Nb3MnAs4 (space group Imm2) by ML-r2SCAN -> ratio of bulk modulus to shear modulus 1.81
V4FePd (space group P4/mcc, tetragonal) by ML-r2SCAN -> ratio of bulk modulus to shear modulus 2.29